Machine-learning estimates for known or invented materials (not simulated directly):

ML-r²SCAN+U predicts that triclinic CoCsFrAs₄O₁₂ in No. 1 has an electron density-of-states effective mass of 0.49 m_0.
ML-r2SCAN meta-GGA predicts that rhombohedral HfCu₂Sc in No. 166 has a best-axis ρλ of 14.4 ×10⁻¹⁶ Ω m².
ML-r2SCAN meta-GGA predicts that tetragonal Al₃RhSn₈ in No. 123 has a binding energy per atom relative to free atoms (SOC included) of 3.35 eV per atom.
ML-r²SCAN+U+rVV10 predicts that monoclinic BiCoF₆ in No. 5 has a net magnetization of 0.021 T.